Estimates, from a fitted model

For each compound: ML-estimated band gap [electron volts]; ML-estimated thermal conductivity [W/(m K)]; ML-estimated volume per atom [Å³]
Ir₀.₂₁Cr₀.₇₉O₂ is 0.45, 11.7, 9.84
GdCo₂BiO₆ is 1.42, 2.45, 11.46
Sn₀.₉₅Ge₀.₀₅Cd₃Te₄ is 1.05, 0.83, 32.6
Fd3̄m Yb₁.₅Y₀.₅MgS₄ is 2.67, 2.20, 23.6
Zn₂MoSO₇ is 4.35, 1.83, 13.81
Sm₀.₄Pr₁.₆O₃ is 4.27, 1.96, 15.97
Ca₂ScFeO₆ is 1.37, 3.61, 11.41
Na₄.₇Mn₀.₃TeO₆ is 2.49, 2.43, 12.15
Sr(BiS₂)₂ is 1.20, 0.80, 25.7
Zn₀.₀₂In₀.₉₈S₀.₀₄As₀.₉₆ is 0.58, 9.1, 27.7
C₂₈H₁₈K₂O₂ is 2.12, 3.42, 10.63
KSnI3 is 1.87, 0.370, 40.9
I4/mmm Ti₂La₂Se₂O₅ is 1.31, 2.29, 16.63
Rb₂Cd₃Sn₂S₈ is 2.56, 0.87, 28.0
CsCe1.9Sm0.1CuSe4 is 1.52, 0.85, 29.4
NaCoCO₃F is 4.12, 2.45, 11.35
Na2MnSi2S6 is 2.98, 1.55, 22.4
Ca2SnN2(SeO)2 is 1.78, 2.27, 19.19
Ba3In2Ge3Se12 is 2.21, 0.71, 29.7
BaNa₂SiS₄ is 4.24, 1.34, 24.1
Rb₆ZrSe₄S is 2.58, 0.65, 36.6
CsHoCdSe₃ is 2.53, 0.84, 30.9
Cd₀.₈₅Mg₀.₁₅S is 2.75, 4.45, 24.5
K₂Si₀.₁Ge₀.₉Te₃ is 1.15, 0.66, 36.7
Ho₄Sn(SeO)₄ is 1.24, 1.61, 18.95
Co3HMn2O6 is 1.98, 3.77, 9.98
Mg₀.₁Mn₀.₉GeN₂ is 2.73, 12.6, 12.04
K₂Hg₃I₈ is 2.54, 0.298, 42.0
Zn₀.₆₇Hg₀.₃₃Se is 1.22, 1.29, 24.3
R3̄m Ca₀.₉Mg₀.₁SnN₂ is 2.38, 7.3, 12.75
K₄.₅Ag₀.₅Li₂PrF₁₀ is 6.02, 1.01, 15.34
YbP₀.₇As₀.₃S₄ is 2.18, 1.54, 22.9